Crystal	Space group	Case	Functional	Remark	Result
Al1 Bi2 Mn1 O8	Cmmm, orthorhombic	-	ML-HSE06	-	predicted energy gap 0.04 eV
PtTe homobilayer	-	-	ML-r²SCAN+rVV10	this method failed a lab check	work of separation 0.712 J/m²
C44H26	P-1, triclinic	-	ML-r²SCAN+rVV10	-	electron band mass 2.67 m_e
P63/mmc titanium (10-10) deposited on P63/mmc ScAl3C3 (0001)	-	-	ML-r²SCAN+rVV10	this method failed a lab check	work of separation 3.27 J/m²
melt-quenched amorphous ZnO-HfO2 (37 mol% HfO2, balance ZnO)	-	-	ML-r2SCAN	a learned potential made the glass	zero-frequency dielectric constant 16.1
amorphous Ag52Se29W19	-	-	ML-r²SCAN+rVV10	a learned potential made the glass	formation energy per atom (E_form) 0.07 eV/atom
Ag4 Cd1 Ge2 S7	C2, monoclinic	temperature: 300	ML-r2SCAN	-	average lattice thermal conductivity κL at 300 K without isotope scattering (Boltzmann transport equation, r2SCAN) 0.37 W/mK
amorphous Hf40Si28Ba23Zr9 oxide	-	-	ML-r²SCAN+rVV10	a learned potential made the glass	modulus of elasticity 81 GPa